Machine-learning estimates, not calculations

ML-estimated r2SCAN+rVV10 predicts that orthorhombic CaAg(001) with a monoclinic NbAs2(001) overlayer has an interface separation energy of 2.42 J/m2.